At the ML-r2SCAN+rVV10 level, Li2CaSnS4 in I-42m shows a mean lattice thermal conductivity with one isotope of each element at 300 K by the Boltzmann equation in r2SCAN of 2.62 W/(m K).
At the ML-r2SCAN+rVV10 level, InSbSeS2 in P21/m (at 300 K) shows an isotopically pure lattice thermal conductivity of 1.63 W/(m K).
At the ML-r2SCAN+rVV10 level, Bi4Te5S in C2/m shows a mean lattice thermal conductivity with one isotope of each element at 300 K by the Boltzmann equation in r2SCAN of 1.08 W/(m K).
According to ML-r2SCAN+rVV10, BiSc$_{3}$S$_{6}$ in P2$_{1}$/m (at a temperature of 300 K) has an isotopically pure lattice thermal conductivity of 1.57 W/(m K).
At the ML-r²SCAN level, ZnCdC$_{2}$S$_{6}$ in R$\bar{3}$c (at a temperature of 300 K) shows an isotopically pure lattice thermal conductivity of 1.04 W/(m K).
According to ML-r²SCAN, Ag2Al2SeS3 in C2 (at 300 K) has an isotopically pure lattice thermal conductivity of 0.82 W/(m K).
At the ML-r²SCAN level, CdSr2O3 in Cc shows a mean lattice thermal conductivity with one isotope of each element at 300 K by the Boltzmann equation in r2SCAN of 5.0 W/(m K).
According to ML-r²SCAN, TaMnIrAl in F$\bar{4}$3m (at a temperature of 300 K) has an isotopically pure lattice thermal conductivity of 27.4 W/(m K).
At the ML-r²SCAN level, YBO$_{2}$S in Cmc2$_{1}$ (at a temperature of 300 K) shows an isotopically pure lattice thermal conductivity of 4.5 W/(m K).
At the ML-r2SCAN+rVV10 level, Na$_{4}$Ag$_{2}$SbP in Amm2 shows a mean lattice thermal conductivity with one isotope of each element at 300 K by the Boltzmann equation in r2SCAN of 1.20 W/(m K).
At the ML-r2SCAN+rVV10 level, Ag$_{2}$CdSiTe$_{4}$ in I$\bar{4}$ (temperature: 300) shows a mean lattice thermal conductivity with one isotope of each element at 300 K by the Boltzmann equation in r2SCAN of 0.72 W/(m K).
At the ML-r²SCAN level, silver tetrachloropalladate(II) (Ag$_{2}$PdCl$_{4}$) in P4/ncc (at a temperature of 300 K) shows an isotopically pure lattice thermal conductivity of 0.49 W/(m K).
According to ML-r²SCAN, Be$_{4}$WO$_{7}$ in P6$_{3}$mc (temperature: 300) has a mean lattice thermal conductivity with one isotope of each element at 300 K by the Boltzmann equation in r2SCAN of 36 W/(m K).
At the ML-r²SCAN level, MgGa$_{2}$SnP$_{4}$ in I$\bar{4}$2m (temperature: 300) shows a mean lattice thermal conductivity with one isotope of each element at 300 K by the Boltzmann equation in r2SCAN of 32 W/(m K).
At the ML-r²SCAN level, strontium selenite (SrSeO$_{3}$) in P2$_{1}$/c (at a temperature of 300 K) shows an isotopically pure lattice thermal conductivity of 2.41 W/(m K).
At the ML-r²SCAN level, neodymium oxytungstate (Nd$_{2}$WO$_{6}$) in P4$_{2}$/mnm (at a temperature of 300 K) shows an isotopically pure lattice thermal conductivity of 4.2 W/(m K).